K4ZrCd2PbO8 in P2/m by ML-r²SCAN -> G 44.5 GPa
(210) HoSeF surface in P4/nmm by ML-r2SCAN+rVV10 -> E_surf 0.94 J/m2
RbCr3O7F5 in C2/m by ML-r2SCAN+rVV10 -> formation enthalpy -2.11 eV atom⁻¹
Al0.6Hf0.4O1.7 deposited on Si3Ge by ML-r2SCAN with hybrid band edges (remark: a learned potential made the glass; this method failed a lab check) -> conduction band step from the semiconductor to the insulator 1.94 eV
TcC2H in P3m1 by ML-r2SCAN+rVV10 -> G 104 GPa
(10-12) Th8V2GaC11 surface in P6_3/mmc by ML-RPBE -> adsorption energy of atomic hydrogen at the GGA-RPBE level -0.89 eV
Nb2CS2/monolayer GaSe junction by ML-r2SCAN+rVV10 -> unrelaxed interfacial cleavage energy 0.28 J/m2
rubidium tetrachloroaurate(III) in C2/m, (100) surface by ML-r²SCAN -> E_surf 0.08 J/m2